ML estimates for real and hypothetical materials (not simulated directly):

- P42/mnm MgF2(110) on P42/mnm MgTa2O6(100): ML-r²SCAN+rVV10 with HSE06 band edges VBM of MgF2 relative to MgTa2O6 -2.40 eV
- Sr2Ta2O7 (010)/CaMg2Bi2 (0001) interface: ML-r²SCAN+rVV10 with HSE06 band edges VBM of Sr2Ta2O7 relative to CaMg2Bi2 -4.79 eV
- BeO (11-20)/trigonal GeO2 (10-10) interface: ML-r²SCAN+rVV10 with HSE06 band edges VBM of BeO relative to GeO2 0.19 eV
- Fm-3m RbBr(100) on Cmc21 BaMgF4(010), fit 2: ML-r²SCAN+rVV10 with HSE06 band edges VBM of RbBr relative to BaMgF4 3.23 eV